Neural-network predictions for possibly hypothetical materials (not first-principles results)

* Gd3InS6 [Pnnm], interstitial H: an ML model of the study of a defect (r2SCAN, against HSE06's band edges) (remark: further charges may be stable) E_f(defect) at EF = (EV + EC)/2 for the most favorable chemical potentials 0.9 eV
* Gd₃CuGa₃Ge₂ [P-62m, no. 189], (10-10) facet: ML-r2SCAN vacuum work function 3.1 eV
* La₂NbNi₂OsO₈ [C2, no. 5]: ML-r2SCAN Drude plasma energy ħΩ_p 0.9 eV
* NiGaF₅ [C222₁, no. 20]: ML-r2SCAN (remark: without LO-TO splitting) ω_max(Γ) 617 cm^-1